Surrogate-model predictions

Ge, Cr interstitial next to a vanadium interstitial | ML-estimated HSE06 (remark: shallow levels aren't counted) | transition level above valence band (+2/+1) 0.15 eV
4H-SiC, Fe–vacancy defect pair (Fe_{C}–V_{C}) | ML-estimated HSE06 (remark: shallow levels aren't counted) | transition level above valence band (-1/-2) 2.72 eV
cubic Sc2O3 in Ia-3, Mn on Sc's site next to interstitial Be | ML-estimated HSE06 (remark: shallow levels aren't counted) | transition level above valence band (+4/+3) 0.17 eV
magnesium oxide (MgO), Br–Na defect pair (Br_{O}–Na_{Mg}) | ML-predicted HSE06 (remark: shallow levels aren't counted) | transition level above valence band (+1/0) 0.71 eV
polar orthorhombic HfO₂ in No. 29, Be–H defect pair (Beᵢ–Hᵢ) | ML-predicted HSE06 (remark: shallow levels aren't counted) | transition level above valence band (-1/-3) 5.53 eV
m-ZrO₂, Hf substitutional on Zr next to a vanadium interstitial | ML-HSE06 (remark: shallow levels aren't counted) | transition level above valence band (0/-1) 4.78 eV
cubic Y₂O₃, Fe–Sr defect pair (Fe_{Y}–Sr_{Y}) | estimated HSE06 (remark: shallow levels aren't counted) | transition level above valence band (+1/0) 0.78 eV
aluminum nitride (AlN), Ba–Zn defect pair (Ba_{Al}–Zn_{Al}) | ML-HSE06 (remark: shallow levels aren't counted) | transition level above valence band (0/-1) 1.46 eV
alpha-quartz SiO2 in P3221, Sn on Si's site next to a vacancy of O | ML-HSE06 (remark: shallow levels aren't counted) | transition level above valence band (0/-1) 6.23 eV
diamond (C), Hf–C defect pair (Hf_{C}–Cᵢ) | ML-predicted HSE06 (remark: shallow levels aren't counted) | transition level above valence band (-1/-2) 4.59 eV
rutile SnO₂ in No. 136, Mo–Ti defect pair (Mo_{Sn}–Ti_{Sn}) | ML-estimated HSE06 (remark: shallow levels aren't counted) | transition level above valence band (+2/+1) 2.08 eV
sapphire (Al₂O₃), Li–Li defect pair (Li_{Al}–Liᵢ) | ML-estimated HSE06 (remark: shallow levels aren't counted) | transition level above valence band (+1/0) 0.86 eV
rutile GeO2 in P42/mnm, La on Ge's site next to interstitial vanadium (V, which isn't a vacancy) | ML-estimated HSE06 (remark: shallow levels aren't counted) | transition level above valence band (+2/+1) 2.37 eV
beta-Ga2O3 in C2/m, Ba on Ga's site next to interstitial H | ML-estimated HSE06 (remark: shallow levels aren't counted) | transition level above valence band (+2/+1) 0.69 eV
zircon-type HfSiO₄, Ti–Zn defect pair (Ti_{Hf}–Zn_{Si}) | estimated HSE06 (remark: shallow levels aren't counted) | transition level above valence band (+1/0) 0.49 eV
Si, Bi–Mn defect pair (Bi_{Si}–Mnᵢ) | ML-estimated HSE06 (remark: shallow levels aren't counted) | transition level above valence band (+1/0) 0.83 eV
zincblende SiGe in No. 216, Be–Mn defect pair (Be_{Si}–Mn_{Ge}), an ordered alloy | ML-HSE06 (remark: shallow levels aren't counted) | transition level above valence band (-1/-2) 1 eV
wurtzite BeO in No. 186, Te–N defect pair (Te_{O}–Nᵢ) | estimated HSE06 (remark: shallow levels aren't counted) | transition level above valence band (+3/+2) 1.09 eV
β-Si₃N₄, vacancy–O defect pair (V_{N}–Oᵢ) | ML-estimated HSE06 (remark: shallow levels aren't counted) | transition level above valence band (-1/-3) 4.81 eV
h-BN in P63/mmc, C on B's site next to Mg on B's site | ML-HSE06 (remark: shallow levels aren't counted) | transition level above valence band (0/-1) 4.92 eV
hexagonal La2O3 in P-3m1, Al on La's site next to interstitial Be | ML-estimated HSE06 (remark: shallow levels aren't counted) | transition level above valence band (+2/0) 4.05 eV
hafnium zirconium oxide (HfZrO₄) in No. 7, Al–As defect pair (Al_{Zr}–As_{Hf}), an ordered alloy | estimated HSE06 (remark: shallow levels aren't counted) | transition level above valence band (+1/0) 0.89 eV
wurtzite GaN in P63mc, Lu on Ga's site next to interstitial Ga | ML-HSE06 (remark: shallow levels aren't counted) | transition level above valence band (+3/+1) 2.31 eV
2H-MoS₂, In–W defect pair (In_{Mo}–W_{Mo}) | ML-estimated HSE06 (remark: shallow levels aren't counted) | transition level above valence band (-1/-2) 0.46 eV